Estimates, from a fitted model

For each compound: ML-estimated total thermal conductivity [W/(m K)]; ML-estimated mean atomic volume [Å³]
monoclinic Cs3BAs2 [C2/c]: 0.86 38.8
RbPO2: 1.74 18.64